# Machine-learning estimates for possibly hypothetical materials (not calculations)

| compound | space group | theory | valence-band spin splitting [meV] |
|---|---|---|---|
| RbLiThS3 | Cmcm | ML-r²SCAN + spin-orbit coupling | 0.00 |
| tetragonal BeBr2 | P42/mnm, no. 136 | ML-r²SCAN + spin-orbit coupling | 0.00 |
| hexagonal K3Ta3O6(AlO3)2 | P-62m, no. 189 | ML-r²SCAN + spin-orbit coupling | 0.01 |
| Cs2Y2SeS3 | P3m1 | ML-r²SCAN + spin-orbit coupling | 0.05 |
| triclinic C12H14N2O4SCa | P-1, no. 2 | ML-r²SCAN + spin-orbit coupling | 0.00 |
| C4H7N8NaO3 | P-1 | ML-r²SCAN + spin-orbit coupling | 0.00 |
| Ca2SF2 | I4/mmm | ML-r²SCAN + spin-orbit coupling | 0.00 |
| Fr2MoO2F4 | Cmc21 | ML-r²SCAN + spin-orbit coupling | 1.66 |
| BrPS3F6 | C2/m | ML-r²SCAN + spin-orbit coupling | 0.00 |
| triclinic ordered Rb0.5Li0.5SnBr3 | P1, no. 1 | ML-r²SCAN + spin-orbit coupling | 23.51 |
| monoclinic KLiBaS2 | C2/m, no. 12 | ML-r²SCAN + spin-orbit coupling | 0.00 |
| MgIn2TiO6 | R3 | ML-r²SCAN + spin-orbit coupling | 9.68 |
| La2OF4 | C2/c | ML-r²SCAN + spin-orbit coupling | 0.00 |
| Na5ZnO5 | Cc | ML-r²SCAN + spin-orbit coupling | 0.02 |
| monoclinic NaScTi2Si2O10 | C2, no. 5 | ML-r²SCAN + spin-orbit coupling | 0.02 |
| orthorhombic Na2ZnTe2 | Ibam, no. 72 | ML-r²SCAN + spin-orbit coupling | 0.00 |
| KPbVO4 | Pnma | ML-r²SCAN + spin-orbit coupling | 0.00 |
| trigonal ordered K0.5Rb0.5GaI2 | P3m1, no. 156 | ML-r²SCAN + spin-orbit coupling | 2.73 |
| NbO(PO4) | Cc | ML-r²SCAN + spin-orbit coupling | 0.02 |
| hexagonal Ca3GaP3 | P63/m, no. 176 | ML-r²SCAN + spin-orbit coupling | 0.00 |
| rhombohedral Ba2PbCeO6 | R-3, no. 148 | ML-r²SCAN + spin-orbit coupling | 0.00 |
| triclinic Si14H8Ni4S6 | P-1, no. 2 | ML-r²SCAN + spin-orbit coupling | 0.00 |
| Re2Sb4S13 | P-1 | ML-r²SCAN + spin-orbit coupling | 0.00 |
| triclinic C10H4Fe2O7S | P-1, no. 2 | ML-r²SCAN + spin-orbit coupling | 0.00 |
| tetragonal Cs2K2TeO5 | P42/mnm, no. 136 | ML-r²SCAN + spin-orbit coupling | 0.00 |
| monoclinic Te2S5 | P21, no. 4 | ML-r²SCAN + spin-orbit coupling | 29.57 |
| orthorhombic ScAlTiO5 | Pnnm, no. 58 | ML-r²SCAN + spin-orbit coupling | 0.00 |
| monoclinic C6H20Y4As4 | C2/m, no. 12 | ML-r²SCAN + spin-orbit coupling | 0.00 |
| triclinic AsTeO4Br | P-1, no. 2 | ML-r²SCAN + spin-orbit coupling | 0.00 |
| tetragonal Ba3Hf2O7 | I4/mmm, no. 139 | ML-r²SCAN + spin-orbit coupling | 0.00 |
| orthorhombic ordered CsTe0.5SeS0.5 | Fmm2, no. 42 | ML-r²SCAN + spin-orbit coupling | 5.52 |
| monoclinic C13H7Br2FO2 | P21, no. 4 | ML-r²SCAN + spin-orbit coupling | 0.34 |